These calculated values have been blurred a little, so none is exact

tetragonal O2Zr, migration of the N interstitial, q=+3
functional: approximate r2SCAN meta-GGA
remark: The lowest form's or the saddle's largest moves, in the smaller cell and then in HSE06, add up to over 0.8 Å, so HSE06's value is less sure
migration barrier (in all three dimensions): 1.07 eV

baddeleyite-type HfO2, S_O–Ti_Hf complex
functional: approximate HSE06 hybrid DFT
transition level above valence band (+2/0): 1.91 eV

β-Ga2O3 (C2/m), Li on Ga's site next to S on O's site
functional: approximate HSE06 hybrid DFT
remark: Li_Ga–S_O(+6) may not be converged; S_O(+4) may not be converged; the host may rearrange around S_O(+4)
binding energy (positive if they attract) (Fermi level at the host's own trapped hole's level): 6.1 eV